Machine-learning estimates, not calculations

Calculations on interstitial Cr next to interstitial Ni in bixbyite In2O3 in Ia-3 with estimated HSE06 (remark: shallow levels aren't counted) yield a transition level above valence band (+1/0) of 2.5 eV.